1. PtInSn (F-43m): ML-r2SCAN formation energy with SOC -0.53 eV/atom